SrCo2V2O8 (I41cd) | ML-r2SCAN+U and HSE06 | electronic dielectric constant: 4.16
CuMgOF2 (Cc, #9) | ML-r²SCAN | electronic dielectric constant: 3.24
NH4V(NH3)O(TaO4) (C2, #5) | ML-r2SCAN+U+rVV10 and HSE06 | electronic dielectric constant: 3.16
CsCeSiS4 (P21, #4) | ML-HSE06 | electronic dielectric constant: 4.00
RaGe7P12 (R-3, #148) | ML-r2SCAN and r2SCAN+rVV10 | electronic dielectric constant: 11.3
CaB2O4 (R-3) | ML-r²SCAN | high-frequency dielectric constant ε_∞ (r2SCAN): 2.63
ordered Zn0.5Cd0.5Se (R3m, #160) | ML-HSE06 | electronic dielectric constant: 6.08
C2H7N7 (Pnma, #62) | ML-r2SCANh | electronic dielectric constant: 2.54
KGd2AgS4 (Cmcm) | ML-HSE06 | electronic dielectric constant: 5.38
Ba2ThS4 (I4/mmm) | ML-r2SCAN and r2SCAN+rVV10 | electronic dielectric constant: 5.14
BiCoSeO6 (P-31c, #163) | ML-HSE06 | electronic dielectric constant: 5.30
SrScAl3O7 (P-1, #2) | ML-r²SCAN | electronic dielectric constant: 3.03
SrAlSiN3 (P21, #4) | ML-r²SCAN | electronic dielectric constant: 4.52
BaSr2MoAs4S12O24 (C2/m, #12) | ML-r²SCAN | electronic dielectric constant: 3.36
TiCoO3 (R3m, #160) | ML-r2SCANh | electronic dielectric constant: 5.43
Ca3As2O8 (Cmce, #64) | ML-HSE06 | electronic dielectric constant: 2.97